crystal, space group, system, method, remark, transition level above valence band (0/-1) [eV]
Ba2ZrO4, I4/mmm, Fe on Ba's site, ML-r2SCAN with HSE06 band edges, further charges may be stable, 3.71
Sb2 Te5, C2/m, Br substitutional on Te (Br_Te), ML-r2SCAN+rVV10 with HSE06 band edges, further charges may be stable, 0.54
K1 Nd1 S2, R-3m, Mg substitutional on Nd (Mg_Nd), ML-r2SCAN+rVV10 with HSE06 band edges, further charges may be stable; 4f levels left out, 0.72
F2 Na1, Pnnm, F self-interstitial (F_i), ML-r2SCAN with HSE06 band edges, further charges may be stable, 2.73
antimony(III) sulfide, P2_1/c, Sb on the S site (Sb_S), ML-r2SCAN+rVV10 with HSE06 band edges, further charges may be stable, 1.12
P4ON6, Pnnm, C on O's site, ML-HSE06, further charges may be stable, 2.83
Ba1 Bi4 Mg5, P-3m1, Gd substitutional on Bi (Gd_Bi), ML-r2SCAN+rVV10 with HSE06 band edges, further charges may be stable; 4f levels left out, 0.29
ordered ZnTe0.5Se0.5, P-4m2, Li substitutional on Zn (Li_Zn), ML-HSE06, further charges may be stable, 0.04